Neural-network predictions for real and hypothetical materials (not calculations)

## Cs3SrH5 (space group I4/mcm), (101) surface, from the bulk band edges
ML-r²SCAN results
ionisation energy: 3.47 eV

## Ag10SrZn2 (space group Fmmm)
ML-r²SCAN results
compression modulus: 84 GPa

## glassy Si-Ti-Al-O-N (cation ratio Si:Ti:Al = 58:35:7, N/(N+O) = 0.44)
ML-r²SCAN results
remark: a learned potential made the glass
static relative permittivity ε_r: 12.0

## LaCuSiS3 (space group Cc)
ML-r2SCAN+rVV10 results
shear modulus G: 28.5 GPa

## TiSb2(110) [I4/mcm]/Ti(0001) [P6_3/mmc] junction
ML-r2SCAN+rVV10 results
remark: this method failed a lab check
separation work: 3.28 J/m^2

## Cu2MgSe4Sn (space group I-4), point defect Sb_Sn
ML-r2SCAN with HSE06 band edges results
remark: further charges may be stable
charge-state transition level (+/0) referenced to the VBM: 0.62 eV

## S3Si2 (space group Pnma)
ML-r2SCAN and r2SCAN+rVV10 results
static ε_r: 12.4

## As2CdS2Zn (space group C2)
ML-r2SCAN+rVV10 results
compression modulus: 56 GPa

## Pt5CdSb (space group P4/mmm), (113) surface
ML-r²SCAN results
workfunction: 5.00 eV

## AlRe2Si (space group Fm-3m)
ML-r²SCAN results
estimated E_g: 0.00 eV

## ZrNi2Si2/ZnTe(001) Schottky contact
ML-r²SCAN results
interfacial energy per unit area (γ_int): 1.11 J/m^2

## monolayer Sb2Te3 on Ru(10-10)
ML-r2SCAN+rVV10 with HSE06 band edges results
remark: this method failed a lab check
Φ_Bn: -0.13 eV